{"compound": "MgMoTeO6", "space_group": "P21212", "system": "Li on Mg's site", "method": "ML-HSE06 hybrid DFT", "remark": "further charges may be stable", "charge-state transition level (0/1+) referenced to the VBM [eV]": 0.7}
{"compound": "Bi2O2Se (bismuth oxyselenide)", "space_group": "C2/c", "system": "F(Se)", "method": "ML-DD-RSH-CAM", "remark": "further charges may be stable", "charge-state transition level (0/1+) referenced to the VBM [eV]": 1.7}
{"compound": "CdGa4P4Te", "space_group": "R3m", "system": "Te(P)", "method": "ML-r2SCAN with HSE06 band edges", "remark": "further charges may be stable", "charge-state transition level (0/1+) referenced to the VBM [eV]": 1.3}
{"compound": "NaCa2Si3O8(OH)", "space_group": "P-1", "system": "N(O)", "method": "ML-r2SCAN with HSE06 band edges", "remark": "further charges may be stable", "charge-state transition level (0/1+) referenced to the VBM [eV]": 0.4}
{"compound": "SrSi7N10", "space_group": "Pc", "system": "interstitial Si", "method": "ML-DD-RSH-CAM", "remark": "further charges may be stable", "charge-state transition level (0/1+) referenced to the VBM [eV]": 4.3}
{"compound": "La2SiO5 (lanthanum monosilicate)", "space_group": "C2/c", "system": "F(O)", "method": "ML-r2SCAN with HSE06 band edges", "remark": "further charges may be stable", "charge-state transition level (0/1+) referenced to the VBM [eV]": 5.4}
{"compound": "SrGd2O4", "space_group": "Cmcm", "system": "Gd vacancy", "method": "ML-HSE06 hybrid DFT", "remark": "further charges may be stable", "charge-state transition level (0/1+) referenced to the VBM [eV]": 0.8}
{"compound": "Ba2SiS4 (barium orthothiosilicate)", "space_group": "Pnma", "system": "Si(S)", "method": "ML-HSE06 hybrid DFT", "remark": "further charges may be stable", "charge-state transition level (0/1+) referenced to the VBM [eV]": 1.9}